Machine-learning estimates, not calculations

ML-HSE06 run on 3C-silicon carbide, diffusion of Si-site Mg via Si vacancies, -1 charge state finished: migration barrier = 4.81 eV
ML-HSE06 run on monoclinic zirconia, Hf hopping between interstitial positions, neutral finished: migration barrier = 2.58 eV